Estimates for ideal, clean interfaces

With estimated r2SCAN+rVV10, we obtain for R-3m Ti5Al2C3(0001) on C2/m TaSb2(001) a work of interfacial separation of 3.91 J/m2.
With estimated r2SCAN+rVV10, we obtain for Pnma InSbS3(001) on P4/nmm BiOCl(001) a work of interfacial separation of 0.18 J/m2.
With estimated r2SCAN+rVV10, we obtain for the La(001)/Y2Si2O7(111) interface (remark: this method failed a lab check: a work of adhesion's change between two substrates) a work of separation (WoS) of 1.34 J/m2.
With estimated r2SCAN+rVV10, we obtain for the skutterudite IrAs3(100)/cubic CsAu(100) interface a work of interfacial separation of 1.18 J/m2.
Calculations on the tetragonal BaCu2O2(001)/cubic BeS(100) interface with estimated r2SCAN+rVV10 yield a work of interfacial separation of 1.61 J/m2.
With estimated r2SCAN+rVV10, we obtain for P42/mnm MoO2(100) on P6/mmm BaAg5(11-21) a work of interfacial separation of 1.2 J/m2.
With estimated r2SCAN+rVV10, we obtain for P63/mcm Sc5Ge3(10-10) on P-6m2 NbN(10-11) a work of interfacial separation of 3.55 J/m2.
Calculations on P21/m HfTe3(001) on Pm-3m ZrIr3(100) with estimated r2SCAN+rVV10 yield a work of interfacial separation of 2.37 J/m2.
With estimated r2SCAN+rVV10, we obtain for Im-3m W(110) on I4/mmm Rb2HgO2(101) (remark: this method failed a lab check: work of separation) a work of interfacial separation of 0.27 J/m2.
Calculations on the tetragonal Hf2Ge(101)/cubic Yb(111) interface with estimated r2SCAN+rVV10 yield a work of interfacial separation of 2.06 J/m2.
With estimated r2SCAN+rVV10, we obtain for the bcc Nb(110)/orthorhombic ScAlN2(010) [wurtzite (10-10)] interface (remark: this method failed a lab check: work of separation) a work of interfacial separation of 2.48 J/m2.
Calculations on P63/mmc AuSn(10-11) on P4/mcc NbTe4(100) with estimated r2SCAN+rVV10 yield a work of interfacial separation of 0.77 J/m2.